1. Sc6RuCl10 (space group P1): ML-r2SCAN+rVV10 distance to the next valence band of its spin 0.116 eV
2. CuZn(110) on Mo2N(101) (anti-anatase structure): ML-r2SCAN+rVV10 (remark: this method failed a lab check) contact angle 49 degrees
3. YCr4P2 (space group P42/mnm): ML-r²SCAN resistivity times mean free path along worst axis 44.7 ×10⁻¹⁶ Ω m²
4. PdSeS (space group I41/amd): ML-r2SCAN with spin–orbit coupling r2SCAN gap with the coupling 0.24 eV
5. Hf4PtTa (space group Cmmm): ML-r²SCAN interband ε2 (1.5 eV) 28.0
6. Cu3Sr3S8 (space group R-3m): ML-r²SCAN daylight through a 10 nm film 76.4 %
7. Pd4InAs3 (space group Imm2): ML-r²SCAN elastic constant (C44) 30.1 GPa
8. Sr2AgIn4Ga3 (space group P-4m2): ML-r²SCAN reflectance (633 nm) 59.6 %